According to ML-DFT-r2SCAN, Be6Al2Mo9Rh20 [P-1, no. 2] has a bulk modulus B0 of 259 GPa.
According to ML-DFT-r2SCAN, MgRu2Rh2 [P4/mbm, no. 127] has a bulk modulus B0 of 222 GPa.
At the ML-r2SCAN+U level, Zn2FeNbO6 [P1] shows a bulk modulus B0 of 178 GPa.
At the ML-DFT-r2SCAN level, Ho2Rh2Zn [Immm, no. 71] shows a bulk modulus B0 of 116 GPa.
According to ML-DFT-r2SCAN, Sm6Sc3CrO15 [R-3] has a bulk modulus B0 of 160 GPa.
According to ML-DFT-r2SCAN, W2SiN [P63/mmc] has a bulk modulus B0 of 289 GPa.
At the ML-DFT-r2SCAN level, CaBi2Se4 [Imma] shows a bulk modulus B0 of 42.6 GPa.
At the ML-r2SCAN+rVV10 level, K2Ca4AuSnSb2 [I4/mmm, no. 139] shows a bulk modulus B0 of 27.8 GPa.
According to ML-DFT-r2SCAN, Sc3Pd2Au [Cmcm, no. 63] has a bulk modulus B0 of 112 GPa.
At the ML-DFT-r2SCAN level, LuCd3 [Cmcm, no. 63] shows a bulk modulus B0 of 66 GPa.
According to ML-DFT-r2SCAN, CdZrN2 [Ima2, no. 46] has a bulk modulus B0 of 146 GPa.
At the ML-DFT-r2SCAN level, ScCuZn [Amm2, no. 38] shows a bulk modulus B0 of 104 GPa.